Machine-learning estimates, not calculations

Crystal	Method	Remark	Result
I4/mmm In(101) on Cmcm ScGe(111)	ML-estimated r2SCAN+rVV10	-	ideal work of separation (W$_{sep}$) 1.24 J m⁻²
P4/nmm AcOCl(001) on Fm-3m SrS(100)	ML-estimated r2SCAN+rVV10	-	ideal work of separation (W$_{sep}$) 0.68 J m⁻²
Ni$_3$P (110) grown on Ni$_3$S$_2$ (21$\bar{3}$1)	ML-estimated r2SCAN+rVV10	-	ideal work of separation (W$_{sep}$) 1.54 J m⁻²
film of Ir (111) on IrO$_2$ (101)	ML-estimated r2SCAN+rVV10	this method has passed no lab check, and failed one on pairs that react	separation work 2.78 J m⁻²
Hf$_5$Ge$_3$ (10$\bar{1}$0) grown on Nb$_3$B$_4$ (001)	ML-estimated r2SCAN+rVV10	-	ideal work of separation (W$_{sep}$) 4.43 J m⁻²
Pbam Y4C5(100) on Fm-3m Ni(111)	ML-estimated r2SCAN+rVV10	-	ideal work of separation (W$_{sep}$) 2.31 J m⁻²
LaTe (100) grown on NiSi (001)	ML-estimated r2SCAN+rVV10	-	ideal work of separation (W$_{sep}$) 1.7 J m⁻²
Tl (10$\bar{1}$0) grown on Ti$_3$Se$_4$ (11$\bar{2}$0)	ML-estimated r2SCAN+rVV10	-	ideal work of separation (W$_{sep}$) 0.44 J m⁻²
FePt (100) grown on Ti$_3$Al (10$\bar{1}$0)	ML-estimated r2SCAN+rVV10	-	ideal work of separation (W$_{sep}$) 5 J m⁻²
Cmmm Ta5B6(010) on P42/mnm SnO2(110)	ML-estimated r2SCAN+rVV10	this method failed a lab check: work of separation	ideal work of separation (W$_{sep}$) 2.75 J m⁻²
NdMg$_2$ (110) grown on MgSc$_2$S$_4$ (110)	ML-estimated r2SCAN+rVV10	this method failed a lab check: work of separation	ideal work of separation (W$_{sep}$) 1.44 J m⁻²
Mo$_3$Si (100) grown on ZrSi$_2$ (010)	ML-estimated r2SCAN+rVV10	-	ideal work of separation (W$_{sep}$) 4.14 J m⁻²
BaHCl (001) grown on BaZrO$_3$ (100)	ML-estimated r2SCAN+rVV10	-	ideal work of separation (W$_{sep}$) 0.78 J m⁻²
Pd (110) grown on SrAu$_2$O$_4$ (110)	ML-estimated r2SCAN+rVV10	this method failed a lab check: work of separation	ideal work of separation (W$_{sep}$) 2.53 J m⁻²
TbTe (100) grown on YCu$_5$ (0001)	ML-estimated r2SCAN+rVV10	-	ideal work of separation (W$_{sep}$) 1.6 J m⁻²
NiSb (10$\bar{1}$1) grown on AgCl (100)	ML-estimated r2SCAN+rVV10	this method failed a lab check: work of separation	ideal work of separation (W$_{sep}$) 1.31 J m⁻²
Nb$_5$Se$_4$ (100) grown on Pt$_2$Si (101)	ML-estimated r2SCAN+rVV10	-	ideal work of separation (W$_{sep}$) 0.89 J m⁻²
PtTe$_2$ (0001) grown on In$_2$Se$_3$ (10$\bar{1}$0)	ML-estimated r2SCAN+rVV10	this method failed a lab check: work of separation	ideal work of separation (W$_{sep}$) 0.27 J m⁻²
FeNi$_3$ (100) grown on Ti$_3$B$_4$ (001)	ML-estimated r2SCAN+rVV10	-	ideal work of separation (W$_{sep}$) 4.29 J m⁻²
TaNi$_2$ (001) grown on Ta$_3$B$_2$ (100)	ML-estimated r2SCAN+rVV10	-	ideal work of separation (W$_{sep}$) 5.57 J m⁻²
Ac (110) grown on Sn (110)	ML-estimated r2SCAN+rVV10	-	ideal work of separation (W$_{sep}$) 2.2 J m⁻²
Pt (111) grown on AlGaAs$_2$ (112) [zincblende (110)]	ML-estimated r2SCAN+rVV10	this method failed a lab check: work of separation	ideal work of separation (W$_{sep}$) 2.66 J m⁻²
Y$_2$O$_3$ (110) grown on ZnTe (110)	ML-estimated r2SCAN+rVV10	-	ideal work of separation (W$_{sep}$) 0.55 J m⁻²
ZrW$_2$ (110) grown on CaMg$_2$As$_2$ (0001)	ML-estimated r2SCAN+rVV10	this method failed a lab check: work of separation	ideal work of separation (W$_{sep}$) 2.21 J m⁻²